Surrogate-model predictions

## Pm-3m VIr3(100) on Pnma GeSe(001)
ML-r2SCAN+rVV10 results
remark: this method failed a lab check: work of separation
work of separation W_sep: 3.01 J/m^2

## cubic Ir(111) grown on cubic SrO(100)
ML-r2SCAN+rVV10 results
remark: this method failed a lab check: work of separation
work of separation W_sep: 1.11 J/m^2

## bcc Cr(110) grown on orthorhombic Ag2BaSnSe4(001)
ML-r2SCAN+rVV10 results
remark: this method failed a lab check: work of separation
work of separation W_sep: 2.1 J/m^2

## Pb(001) deposited on BaO(001) (rock salt structure)
ML-r2SCAN+rVV10 results
remark: this method failed a lab check: a work of adhesion's change between two substrates
work of separation W_sep: 0.55 J/m^2